Ge3Mn5 in Cmcm
functional: ML-r²SCAN
ħω_p: 2.67 eV

Hf2Pd3Ti in Cmmm
functional: ML-r²SCAN
bulk modulus: 157 GPa

B4Be3Na6O12 in P21/m, (201) facet, from the bulk band edges
functional: ML-HSE
IP: 6.20 eV

EuCrZrF in P4/nmm, (112) surface
functional: ML-r²SCAN
γ_surf: 1.06 J/m2

P6/mmm ThIr5(0001) on Cmc21 Al4CO4(110)
functional: ML-r2SCAN+rVV10 with HSE06 band edges
remark: this method failed a lab check
n-type Schottky barrier height: 2.63 eV

In4O12SrTa2 in I4/m, (101) facet, from the bulk band edges
functional: ML-r²SCAN
IP: 6.37 eV

H14C11SN2O7 in P-1
functional: ML-r2SCAN and r2SCAN+rVV10
total (electronic + ionic) dielectric constant: 4.38

Sc3Ti5SbO16 in C2/m
functional: ML-r²SCAN
estimated electronic band gap: 2.15 eV

La3Ge2Se in P-3m1
functional: ML-r²SCAN
bulk modulus: 60 GPa

NaPSr in P-62m, native Sr interstitial, in the growth environment that most promotes this defect
functional: ML-r2SCAN with HSE06 band edges
remark: further charges may be stable
formation energy with the Fermi level at midgap: 2.89 eV

Hg2InZn3 in P2/c
functional: ML-GGA-PBEsol
bulk modulus: 61 GPa

PtO2 (110) [Pnnm]/Mg2Si (110) [Fm-3m]
functional: ML-r2SCAN+rVV10
remark: this method failed a lab check
work of separation: 3.94 J/m2

TaCr2/In2AsP (001) interface
functional: ML-r2SCAN with HSE06 band edges
remark: this method failed a lab check
n-type Schottky barrier height: 0.03 eV

fcc Ga, dilute W impurity
functional: ML-r²SCAN
dissolution energy from the elemental solute: 1.45 eV

CaNdNiO6Ta in Pc
functional: ML-HSE
remark: 4f levels left out
estimated electronic band gap: 5.22 eV

SrRhIrP2 in P3221
functional: ML-r²SCAN
electron effective mass: 0.95 m₀